Machine-learning estimates, not calculations

RbLaS2 (10-11) [R-3m] on a Se (10-10) [P3121] substrate by surrogate r2SCAN+rVV10 → work of separation (WoS) 0.31 J/m^2
Ni (111) on top of YAlO$_{3}$ (001) by surrogate r2SCAN+rVV10 (remark: this method failed a lab check: a work of adhesion's change between two substrates) → interfacial cleavage energy 1.63 J/m^2
PaAs (100)/ZnSnP$_{2}$ (110) by surrogate r2SCAN+rVV10 (remark: this method failed a lab check: work of separation) → work of separation (WoS) 1.38 J/m^2
Pd (111) on top of Ta-terminated tungsten carbide-type TaN (10$\bar{1}$1) by surrogate r2SCAN+rVV10 (remark: this method has passed no lab check, and failed one on pairs that react) → interfacial cleavage energy 5 J/m^2